ML estimates for materials that may not exist (not first-principles results).

With ML-r2SCAN+U, we obtain for Fe2TiO3 (space group Pccm) a shear modulus of 54 GPa.
With ML-r2SCAN+rVV10 with HSE06 band edges, we obtain for SrO-terminated cubic perovskite-type SrTiO3(001) with a Fe(110) overlayer a barrier height Φ_Bn of 0.3 eV.
With ML-DFT-r2SCAN, we obtain for Ca3Pr8Y5Al2In2 (space group P-3m1) a heat of formation of -0.2 eV atom⁻¹.
With ML-r2SCAN+rVV10, we obtain for a-Te0.44Si0.43Al0.13OxNy (N/(N+O) = 0.5) (remark: a learned potential made the glass) a density of 4.3 g/cc.
Calculations on Dy5Ru2Te2 (space group Cmcm) with ML-DFT-r2SCAN yield a plasma energy ħω_p of 1.9 eV.
With ML-HSE06 + spin-orbit coupling, we obtain for In0.25Ga0.75As0.0625Sb0.9375/AlSb, strained to GaSb (001) (remark: this method failed a lab check) a valence-band edge of In0.25Ga0.75As0.0625Sb0.9375 above that of AlSb of 0.5 eV.
Calculations on AgBi5S8 (space group F-43m) with ML-r2SCAN and r2SCAN+rVV10 yield a static dielectric constant of 25.
Calculations on a (114)-oriented ZrTcO4 surface (space group I-4m2) with ML-DFT-r2SCAN yield a surface energy of 1.2 J/m2.